# Properties predicted by machine learning for materials that may not exist

According to ML-PBEsol+SOC, ThAl [C2/m] has a ρ(300 K) of 61 micro-ohm cm.
At the ML-r2SCAN level, Sr5Ca2Mg [Pbam] shows a ΔHf of 0.0 eV/atom.
At the ML-HSE06 level, RhIrZnSi [F-43m] shows a predicted energy band gap of 0.0 eV.
According to ML-r2SCAN, the (0001) surface of PdGeTe4 [P-3m1] has an E_vac − EF of 4.9 eV.